Note: every value here is a machine-learned estimate of the named method's result; none was calculated or measured. Some random noise has been added.

Entry for Ga (010) in contact with WSi-terminated W5Si3-structured W5Si3 (110) across an interface containing 11.0 atoms/nm² of Cl (remark: not checked against measurements): surrogate r²SCAN work of separation (relaxed, with the impurity staying on whichever surface gives the lower energy) = 0.40 J/m².
Surrogate HSE | a pair made of a substitutional Cr impurity at the Zn site and an interstitial Ti atom in ZnTe | association energy (> 0 is attractive) for neutral pair from neutral constituents | 2.1 eV
In the surrogate r2SCAN+rVV10 description of the Pd (001)/BaO-terminated cubic perovskite-structured BaTiO3 (001) stack with 6.3 Ti atoms per square nanometre between the layers (remark: this method failed a lab check: a work of adhesion's change between two substrates), the work of adhesion (energy per area to part the interface into relaxed surfaces, leaving the impurity where the energy is lower) is about 1.6 J/m².
The value we adopt for the surrogate HSE interstitial-to-cluster binding energy of the Sb4V complex in diamond cubic Si (Fd-3m) after capturing the Mo interstitial (remark: all defects neutral) is about 1.5 eV.
For a vacancy decorated with four Be on adjacent substitutional sites in diamond-cubic Ge after capturing interstitial Na (remark: all defects neutral), the incremental interstitial binding energy expected from surrogate HSE is 2.26 eV.
The predicted E_b (energy cost of separating the pair) for neutral defects for the zinc–chlorine complex (Zn(i)–Cl(i)) in diamond-cubic Ge (Fd-3m), using surrogate HSE, is 0.6 eV.
The work of separation after relaxation that surrogate r2SCAN+rVV10 assigns to CuAu (101) deposited over 0.58 ML of Cl on Zr-terminated aluminium diboride-structured ZrB2 (0001) (remark: this method has passed no lab check, and failed one on pairs that react) is 0.2 J/m².
Result for the CuZn (110)/K2NiF4-structured Sr2TiO4 (001) boundary decorated with S at a dose of 1.2e15 cm^-2 (remark: not checked against measurements), surrogate r²SCAN level, relaxed work of separation (cost per unit area of detaching the film, with the impurity on the more favourable face): about 0.33 J/m².
In the surrogate HSE description of As on Si's site next to Fe on Si's site in diamond cubic Si (Fd-3m), the binding energy (positive if they attract) (between neutral defects) is about 2.12 eV.
The surrogate HSE data give the association energy (energy released on pairing, with all species neutral) for the nearest-neighbour configuration of As occupying one W site and one B atom adsorbed on the sheet in WS2 monolayer as 4.41 eV.
